Estimated by a model fitted to DFT

Task: estimate the estimated r2SCAN+rVV10 result for Sr(001) on ZrSi2(001) (C49 structure) (remark: this method has passed no lab check, and failed one on pairs that react).
Answer: ideal work of separation 1.52 J/m²

Task: estimate the estimated r2SCAN+rVV10 result for t-HfO2(100) with a face-centered cubic Ac(111) overlayer (remark: this method failed a lab check: work of separation).
Answer: ideal work of separation 1.58 J/m²

Q: What does estimated r2SCAN+rVV10 give for cubic Rb2PbCl6(111) with an A15 W(111) overlayer (remark: this method failed a lab check: work of separation)?
A: The ideal work of separation is 2.82 J/m².

Task: estimate the estimated r2SCAN+rVV10 result for body-centered cubic Nb(110) with an orthorhombic Pt2Ge3(100) overlayer.
Answer: ideal work of separation 3.73 J/m²

Task: estimate the estimated r2SCAN+rVV10 result for cubic La(100) with a monoclinic Ni3Sn4(20-1) overlayer.
Answer: ideal work of separation 2.8 J/m²

Task: estimate the estimated r2SCAN+rVV10 result for cubic Li2AgSb(110) with a cubic ZrN(100) overlayer (remark: this method failed a lab check: work of separation).
Answer: ideal work of separation 1.22 J/m²

Task: estimate the estimated r2SCAN+rVV10 result for β-Ta2N(11-2-1) with a cubic Laves phase ZrW2(111) overlayer.
Answer: ideal work of separation 5.33 J/m²

Task: estimate the estimated r2SCAN+rVV10 result for 1T-PtTe2(0001) with a face-centered cubic Pb(110) overlayer.
Answer: ideal work of separation 0.63 J/m²

Q: What does estimated r2SCAN+rVV10 give for I41md NbP(001) on Fm-3m NaF(100) (remark: this method failed a lab check: work of separation)?
A: The ideal work of separation is 1.2 J/m².

Task: estimate the estimated r2SCAN+rVV10 result for Pm-3m LaZn(110) on Im-3m Mo(111).
Answer: ideal work of separation 3.15 J/m²

Q: What does estimated r2SCAN+rVV10 give for CaCu5-type YCo5(10-10) with a cubic MgPd(111) overlayer?
A: The ideal work of separation is 3.22 J/m².

Q: What does estimated r2SCAN+rVV10 give for orthorhombic Sr2Sn(001) with a hexagonal LaSeF(10-12) overlayer?
A: The ideal work of separation is 1.25 J/m².

Q: What does estimated r2SCAN+rVV10 give for rhombohedral LaAlO3(10-14) with a tetragonal TiH2(112) overlayer (remark: this method failed a lab check: work of separation)?
A: The ideal work of separation is 1.93 J/m².

Task: estimate the estimated r2SCAN+rVV10 result for cubic PtAl(100) with a cubic ScPt3(111) overlayer.
Answer: ideal work of separation 3.44 J/m²

Q: What does estimated r2SCAN+rVV10 give for orthorhombic LaGaO3(110) with a cubic Ir(111) overlayer (remark: this method failed a lab check: work of separation)?
A: The ideal work of separation is 1.49 J/m².

Task: estimate the estimated r2SCAN+rVV10 result for hexagonal GaS(0001) with a cubic PbF2(111) overlayer.
Answer: ideal work of separation 0.25 J/m²